Approximate values from a learned model for possibly hypothetical materials:

When Na₃Al₃V₂MoO₁₃ (space group P2₁) (at 300 kelvin) is calculated with ML-r²SCAN, the lattice thermal diffusivity is 1.10 mm²/s.

When GdYTeO6 (space group P-31c) (at 300 K) is calculated with ML-r²SCAN+U, the lattice thermal diffusivity is 2.69 mm²/s.

When C₁₃H₁₆O₂ (space group P-1) (at 300 kelvin) is calculated with ML-r²SCAN, the lattice thermal diffusivity is 1.05 mm²/s.

We ran ML-r²SCAN on NiC₂O₄Br₂ (space group Pnnm) (at 300 kelvin) and found that its lattice thermal diffusivity is 1.12 mm²/s.

When Cu₂Ti₃O₈ (space group C2/m) (at 300 kelvin) is calculated with ML-r²SCAN, the lattice thermal diffusivity is 1.05 mm²/s.

When FrP3O8 (space group P-3) (at 300 K) is calculated with ML-r²SCAN, the lattice thermal diffusivity is 1.38 mm²/s.

When CsKLiSb (space group P-3m1) (at 300 K) is calculated with ML-r²SCAN+rVV10, the lattice thermal diffusivity is 1.07 mm²/s.

We ran ML-r²SCAN on Ba₅Re₃Se₁₅F (space group P6₃cm) (at 300 kelvin) and found that its lattice thermal diffusivity is 0.350 mm²/s.

We ran ML-r²SCAN+rVV10 on Ba₃Sr₃Ca₂S₈ (space group Aea2) (at 300 kelvin) and found that its lattice thermal diffusivity is 2.52 mm²/s.

When Sn2S5 (space group C2/m) (at 300 K) is calculated with ML-r²SCAN+rVV10, the lattice thermal diffusivity is 1.72 mm²/s.

When As₃O₄Br (space group P2/c) (at 300 kelvin) is calculated with ML-r²SCAN, the lattice thermal diffusivity is 0.75 mm²/s.

When EuTaO4 (space group P2/c) (at 300 K) is calculated with ML-r²SCAN, the lattice thermal diffusivity is 2.82 mm²/s.

We ran ML-r²SCAN+rVV10 on RbLaCl₄ (space group C2/c) (at 300 kelvin) and found that its lattice thermal diffusivity is 0.58 mm²/s.

When CaSrO₂ (space group Pnma) (at 300 kelvin) is calculated with ML-r²SCAN, the lattice thermal diffusivity is 2.10 mm²/s.

When SrCu(TeO3)2 (space group C2/c) (at 300 K) is calculated with ML-r²SCAN, the lattice thermal diffusivity is 1.21 mm²/s.

We ran ML-r²SCAN on BeSiSb₂ (space group Pca2₁) (at 300 kelvin) and found that its lattice thermal diffusivity is 37.4 mm²/s.

When CsSrVO₄ (space group P2₁/m) (at 300 kelvin) is calculated with ML-r²SCAN, the lattice thermal diffusivity is 0.48 mm²/s.

When NaCdSiO₃(OH) (space group P2₁2₁2₁) (at 300 kelvin) is calculated with ML-r²SCAN, the lattice thermal diffusivity is 0.85 mm²/s.

We ran ML-r²SCAN on Ni₅Al₆O₁₄ (space group Cmmm) (at 300 kelvin) and found that its lattice thermal diffusivity is 5.2 mm²/s.

We ran ML-r²SCAN on GaDyO3 (space group R32) (at 300 K) and found that its lattice thermal diffusivity is 1.45 mm²/s.

We ran ML-r²SCAN on LaSiBAsN₃ (space group C2/m) (at 300 kelvin) and found that its lattice thermal diffusivity is 4.1 mm²/s.

We ran ML-r²SCAN on AcVO₄ (space group I4₁/a) (at 300 kelvin) and found that its lattice thermal diffusivity is 2.10 mm²/s.

When LiSrAlH6 (space group P321) (at 300 K) is calculated with ML-r²SCAN, the lattice thermal diffusivity is 3.08 mm²/s.

When LiCuSiS₃ (space group Cc) (at 300 kelvin) is calculated with ML-r²SCAN+rVV10, the lattice thermal diffusivity is 2.53 mm²/s.